Estimates, from a fitted model

Columns: ML-estimated E_g [electron-volts]; ML-estimated Debye temperature [K]; ML-estimated point of fusion [kelvin]
Cl3RbMn | 5.38, 216, 890
CsSnCl1.71Br1.29 | 2.30, 152, 650
MgCuTeF | 2.17, 227, 1300
CeOSbSe0.6S1.4 | 0.79, 236, 1400
RbSmSnS4 | 2.54, 198, 1200
SiAs0.98P0.02 | 1.54, 281, 1100
H2V0.1C4.9N2F4 | 2.71, 239, 450
NaFeSe2 | 0.82, 193, 990
Sr2ZnSi0.6Ge1.4O7 | 5.20, 417, 1800
K2In3Ag0.9Li0.1Se6 | 1.78, 166, 1000
Ti2SN2 | 1.57, 610, 2100
ZrS1.9O0.1 | 1.84, 275, 1600
Cu1.4Ag0.6GaSeS2 | 1.65, 262, 1100
Ti0.92Se0.08Te3O8 | 3.58, 336, 1100
FeI2.4Br0.6 | 2.34, 121, 620
RbBeSb | 1.38, 243, 1200
W2SBr2 | 1.74, 152, 1100
HfS1.75Te0.25 | 1.08, 220, 1700
monoclinic Li2ZnSnTe4 (Pc) | 1.10, 183, 930
Ba3Dy2(PSe4)4 | 2.18, 185, 1200
ScTa2PO5 | 1.29, 427, 2000
TiCo0.7Ni0.3O3 | 2.20, 572, 1800
cubic Pb0.52Sr0.48S (Fm-3m) | 1.84, 234, 1600
Ca2GdTaO6 | 4.75, 456, 2500
orthorhombic P2Te3 (Pnma) | 1.10, 172, 630
Ni2PbO2 | 1.42, 231, 1300
In0.12Ga1.88HgS4 | 2.84, 243, 1300
cubic Li0.6Na0.4F (Fm-3m) | 11.83, 575, 1100
Pt3As2S8 | 1.68, 192, 940
RbSr3TaSb6O15 | 3.07, 268, 1200
HfHg3OsIO6 | 1.96, 190, 1300
CaSr2SO6 | 5.55, 460, 1900